These calculated values have been blurred a little, so none is exact.

Based on approximate DFT (r2SCAN), the ΔE relative to the closest pair (lowest found, q = -3, d = 3.56 Å) for a fluorine–vacancy defect pair (F_O–V_Ti) in rutile (titania) (remark: sensitive to the host's soft mode; F_O–v_Ti can rearrange into a lower defect) is estimated at about 0.49 eV.
The ΔE relative to the closest pair (lowest found, q = +3, d = 4.56 Å) obtained with approximate DFT (r2SCAN) for an indium–silicon defect pair (In_Zn–Si_Zn) in zinc(II) oxide (ZnO) is -0.3 eV.
The approximate DFT (r2SCAN) number for the ΔE relative to the closest pair (lowest found, q = -4, d = 4.37 Å) of a calcium–vacancy defect pair (Ca_Al–V_Al) in aluminium nitride (AlN) (remark: Ca_Al–v_Al(-4) may not be converged; Ca_Al–v_Al can rearrange into a lower defect) is about 0.44 eV.
In approximate DFT (r2SCAN), the ΔE relative to the closest pair (lowest found, q = 0, d = 5.36 Å) associated with a hafnium–magnesium defect pair (Hf_Al–Mg_Al) in rhombohedral perovskite lanthanum aluminum oxide is about -0.20 eV.
With exchange and correlation described by approximate DFT (r2SCAN), the ΔE relative to the closest pair (lowest found, q = 0, d = 3.73 Å) for a magnesium–vacancy defect pair (Mg_Hf–V_O) in monoclinic hafnium dioxide is about 1.2 eV.
Question: For O on C's site next to O on C's site in 3C-SiC (F-43m), what is the ΔE relative to the closest pair (lowest found, q = +4, d = 4.36 Å) in approximate DFT (r2SCAN)? Answer: -0.47 eV.
Approximate DFT (r2SCAN) puts the ΔE relative to the closest pair (lowest found, q = -4, d = 4.0 Å) for a nitrogen–vacancy defect pair (N_O–V_Sc) in cubic scandium(III) oxide (Ia-3, cubic) at about -0.64 eV.
The entry for a nitrogen–phosphorus defect pair (N_C–P_Si) in 3C-carborundum records the approximate DFT (r2SCAN) ΔE relative to the closest pair (lowest found, q = +2, d = 3.61 Å) as -0.84 eV.
Entry for F on O's site next to In on Zn's site in wurtzite ZnO (P63mc): approximate DFT (r2SCAN) ΔE relative to the closest pair (lowest found, q = +2, d = 3.23 Å) = about -0.22 eV.
Using approximate DFT (r2SCAN), we find that the ΔE relative to the closest pair (lowest found, q = +1, d = 4.16 Å) for a zinc–vacancy defect pair (Zn_Al–V_O) in corundum (aluminium oxide) is about 0.37 eV.
System: O on P's site next to Zn on Ga's site in zinc-blende GaP (F-43m); functional: approximate DFT (r2SCAN); ΔE relative to the closest pair (lowest found, q = 0, d = 4.52 Å): about 0.52 eV.
Approximate DFT (r2SCAN) puts the ΔE relative to the closest pair (lowest found, q = +1, d = 3.56 Å) for Mg on Al's site next to a vacancy of O in α-Al2O3 (R-3c) at about 0.36 eV.
Density functional theory with approximate DFT (r2SCAN) puts the ΔE relative to the closest pair (lowest found, q = -4, d = 4.14 Å) for a nitrogen–vacancy defect pair (N_O–V_Al) in rhombohedral perovskite lanthanum aluminum oxide at about -0.73 eV.
